Estimates from a network trained on simulations (not first-principles results).

With ML-r2SCAN shifted to the HSE06 gap, we obtain for Ba2Zn(BO3)2 (C2/m) a static refractive index n(0) of 1.80. With ML-r2SCAN+rVV10 shifted to the HSE06 gap, we obtain for trigonal ordered Zn$_{0.8}$Mg$_{0.2}$Te (P3m1) a static refractive index n(0) of 2.60. With ML-r2SCAN+rVV10 shifted to the HSE06 gap, we obtain for tetragonal AgCsI$_2$ (P4/nmm) a static refractive index n(0) of 1.97. Calculations on tetragonal HgTlNaF$_6$ (P4$_2$nm) with ML-r2SCAN shifted to the HSE06 gap yield a static refractive index n(0) of 1.573.